Estimates from a network trained on simulations:

C14H6Dy2Na2O18 (P-1); ML-r²SCAN+rVV10; m*_DOS,h 9 m₀
Rb3NaCe2Te6 (C2/m); ML-r²SCAN+rVV10; m*_DOS,h 6 m₀
caesium hexafluorophosphate (C2/c); ML-r²SCAN+rVV10; m*_DOS,h 22 m₀
C10H18F2O2 (P-1); ML-r²SCAN+rVV10; m*_DOS,h 11 m₀
KCsAgCl6 (P-31c); ML-r²SCAN+rVV10; m*_DOS,h 15 m₀
C17H16Cl2N2 (P-1); ML-r²SCAN+rVV10; m*_DOS,h 8 m₀
RhSi3P3 (P2_1); ML-r2SCAN; m*_DOS,h 1.6 m₀
FrAcMg3Be2H14 (P-3); ML-r2SCAN; m*_DOS,h 3.6 m₀
LaSmO3 (R-3c); ML-r2SCAN; m*_DOS,h 2.4 m₀
KNa2AuBr6 (R3); ML-r²SCAN+U; m*_DOS,h 15 m₀
Sn7H13Cl3HgN2 (Cc); ML-r²SCAN+rVV10; m*_DOS,h 3.1 m₀
AuBiF6 (Fm-3m); ML-r2SCAN; m*_DOS,h 2.4 m₀